Formula	Space group	System	Method	Remark	Result
Cu4Al2Sc2SrO10	P-1	-	ML-r2SCAN	-	electron effective mass 3.6 electron masses
Al2Mg3Ca9SrSe16	P4/mmm	(1 1 1) slab, from the bulk band edges	ML-r2SCAN+rVV10	-	ionization energy 4.83 eV
BeAl2O4 (100) contacted by Ti5Si3 (10-10)	-	-	ML-r2SCAN+rVV10 with HSE06 band edges	this method failed a lab check	electron barrier 3.71 eV
Sc3FeC4 on CdZnTe2(001)	-	-	ML-r2SCAN with HSE06 band edges	this method failed a lab check	electron barrier 0.40 eV
Ga3Ag5Mg2	C2/c	-	ML-r2SCAN	-	bulk modulus 80 GPa
CoTi2	Cmcm	-	ML-r2SCAN	-	plasma frequency 3.48 eV
CaBi2O7B2	P6_3/m	-	ML-r2SCAN+rVV10	-	formation energy -2.28 eV per atom
β-Al0.75In0.5Ga0.75O3/β-Ga2O3 on β-Lu1.5In0.5O3(−201)	-	-	an ML model of a dielectric-dependent hybrid + spin-orbit coupling	this method failed a lab check	hole barrier from the first layer into the second 0.10 eV
Ag3Pa3Ca3Te2S13	C2	-	ML-r2SCAN and r2SCAN+rVV10	-	static dielectric constant 18.0
Mg3MoN4	Pmn21	Li on Mg's site	ML-HSE06	further charges may be stable	transition level above valence band (0/-1) 0.59 eV
AgZn8	I4/mmm	-	ML-r2SCAN	-	plasma frequency 9.30 eV
SrZr0.75Ti0.25O3–KTaO3 heterointerface (substrate: KNbO3(001))	-	-	an ML model of a dielectric-dependent hybrid + spin-orbit coupling	this method failed a lab check	hole barrier from the first layer into the second -0.12 eV
a-Sn0.1Ge0.14Te0.44Se0.32	-	-	ML-r2SCAN with HSE06's shift	a learned potential made the glass; this method failed a lab check	estimated Tauc gap 0.74 eV
OsHfGdO6	P1	-	ML-HSE06	-	formation energy -2.57 eV per atom
Ni12In5YLa3Ca	P4mm	-	ML-r2SCAN	-	bulk modulus 87 GPa
CsS (101) covered by SrHfO3 (010)	-	-	ML-r2SCAN+rVV10	this method failed a lab check	work of separation 0.78 J/m²
tin	Fd-3m	dilute solid solution of manganese	ML-r2SCAN	-	heat of solution from its element 1.18 eV
BiScO3–NaTaO3 heterointerface (substrate: SrHf0.25Ti0.75O3(001))	-	-	an ML model of a dielectric-dependent hybrid + spin-orbit coupling	this method failed a lab check	hole barrier from the first layer into the second 0.94 eV
Ba2ZrO4 (001) covered by Ag3Sn (001)	-	-	ML-r2SCAN+rVV10	this method failed a lab check	work of separation 0.76 J/m²
amorphous Ni54Co28Al18	-	-	ML-r2SCAN	a learned potential made the glass	formation energy -0.11 eV/atom
La2MnAgNb2O2	P-4m2	Ag and Mn on each other's sites, charge: 0	ML-r2SCAN	-	energy to exchange two nearby atoms -0.03 eV
GdRbO2	R-3m	Rb interstitial	ML-DD-RSH-CAM	further charges may be stable	transition level above valence band (+1/0) 6.23 eV
Ge2TeSe	P2_12_12_1	-	ML-GW (G₀W₀@HSE06)	-	estimated band gap 1.07 eV
Pa3La5Ge6	F-43m	(1 1 0) slab	ML-r2SCAN	-	surface energy 1.10 J/m²
a-Hf0.71Ti0.15Al0.14O1.93	-	-	ML-r2SCAN with HSE06's shift	a learned potential made the glass; this method failed a lab check	estimated Tauc gap 4.33 eV
Rh host with Ta solute at T = 650 K	-	-	ML-r2SCAN	-	free energy of segregation to grain boundaries -0.18 eV
a-ZrO2/largely disordered Co3Pt interface	-	-	ML-r2SCAN	a learned potential made the glass; this method failed a lab check	effective work function 4.57 eV
NdSi3O	P2_1/m	-	ML-r2SCAN+rVV10	4f levels left out	estimated band gap 0.60 eV
LiSrAlP2	C2/m	-	ML-HSE06	-	estimated band gap 1.63 eV
FeCrYO6	P-31c	-	ML-HSE06	-	shear modulus 66 GPa
KNiVO4	P21212	-	ML-r2SCAN+U	-	bulk modulus 64 GPa
TiZn2 on InAlP2(110)	-	-	ML-r2SCAN with HSE06 band edges	this method failed a lab check	electron barrier 0.95 eV